Estimates for ideal, clean interfaces

Formula & Theory & Remark & Work of separation [J/m2] \\
\hline
Pm-3m ScPt3(111) on R-3m Ba3As2O8(0001) & ML-r²SCAN+rVV10 & this method failed a lab check: work of separation & 0.99 \\
Mo₃Al₂C(100)/PtS(101) junction & ML-r²SCAN+rVV10 & this method failed a lab check: work of separation & 2.9 \\
TaN(112̄0) (P6̄m2)/Na(110) junction & ML-r²SCAN+rVV10 & - & 1.42 \\
Au(001) on ZnAl2O4(001) (spinel structure) & ML-r²SCAN+rVV10 & this method failed a lab check: a work of adhesion's change between two substrates & 0.78 \\
B(101̄1)/rhombohedral MoS₂(0001) junction & ML-r²SCAN+rVV10 & - & 1.23 \\
In₄Se₃(010)/Ag₂GeS₃(010) junction & ML-r²SCAN+rVV10 & - & 0.3 \\
KH(100)/tetragonal GeO₂(100) junction & ML-r²SCAN+rVV10 & - & 0.47 \\
Ni(001) on top of Ni₂Si(101) & ML-r²SCAN+rVV10 & this method has passed no lab check, and failed one on pairs that react & 4.44 \\
ZrSiS(001)/LuRh₂(100) junction & ML-r²SCAN+rVV10 & - & 2.22 \\
Fddd TiGe2(010) on P63/mmc WS2(0001) & ML-r²SCAN+rVV10 & this method failed a lab check: work of separation & 0.33 \\
R-3m Sr2NI(0001) on Cmcm CaSO4(001) & ML-r²SCAN+rVV10 & - & 0.19 \\
AuZn(100)/Zr₅Te₄(100) junction & ML-r²SCAN+rVV10 & - & 1.22 \\
Pm-3m LaCd(100) on P-6m2 WN(10-12) & ML-r²SCAN+rVV10 & - & 3.16 \\
NdSe(100)/TiS₂(0001) junction & ML-r²SCAN+rVV10 & this method failed a lab check: work of separation & 1.6 \\
Pb(111) on V-ended SrVO3(001) (cubic perovskite structure) & ML-r²SCAN+rVV10 & this method has passed no lab check, and failed one on pairs that react & 0.66 \\
YCo₅(101̄0)/Ni₂B(101) junction & ML-r²SCAN+rVV10 & - & 4 \\
PtGe(101)/Hf₃AlN(001) junction & ML-r²SCAN+rVV10 & - & 3.27 \\
Ir₃Si(101)/CaGa₄O₇(100) junction & ML-r²SCAN+rVV10 & this method failed a lab check: work of separation & 2.15 \\
rock-salt NbN(100)/Ca₃BiN(100) junction & ML-r²SCAN+rVV10 & this method failed a lab check: work of separation & 1.15 \\
TiB(001)/AgInS₂(101) junction & ML-r²SCAN+rVV10 & this method failed a lab check: work of separation & 2.55 \\
ScNi₂(111)/PdHg(111) junction & ML-r²SCAN+rVV10 & - & 3.37 \\
rock-salt NbN(100)/Mg(101̄1) junction & ML-r²SCAN+rVV10 & - & 1.71 \\
HoTe(100)/ScB₂(112̄0) junction & ML-r²SCAN+rVV10 & - & 1.74 \\
Ti₃O(0001)/BeO(0001)B junction & ML-r²SCAN+rVV10 & this method failed a lab check: work of separation & 3.3 \\
NbGa₃(101)/Ir₄Si₅(001) junction & ML-r²SCAN+rVV10 & - & 2.89 \\
Mo₂B(001)/Hf₃Te₂(001) junction & ML-r²SCAN+rVV10 & - & 1.63 \\
SiTe₂(101̄0)/NaLuS₂(0001) junction & ML-r²SCAN+rVV10 & this method failed a lab check: work of separation & 0.41 \\
TiAl₃(101)/CaHCl(001) junction & ML-r²SCAN+rVV10 & this method failed a lab check: work of separation & 0.29 \\
P-3m1 Ti2O(01-11) on Fd-3m NdMg2(110) & ML-r²SCAN+rVV10 & - & 2.09 \\
V(110)/MnTe(0001) junction & ML-r²SCAN+rVV10 & this method failed a lab check: work of separation & 2 \\
Ta₃B₂(100)/YF₃(010) junction & ML-r²SCAN+rVV10 & this method failed a lab check: work of separation & 0.9 \\
Pm-3m ZrIr3(100) on Im-3m K(111) & ML-r²SCAN+rVV10 & - & 1.6 \\